Crystal & Symmetry & Functional & Result \\
\hline
CoIrO$_{12}$Sr$_{2}$TiY & P312 & ML-r²SCAN+U & formation energy -2.30 eV atom⁻¹ \\
Sn (100) on La-terminated La$_{2}$SiO$_{5}$ (010) & - & ML-r²SCAN+rVV10 with HSE06 band edges & n-type SBH 2.42 eV \\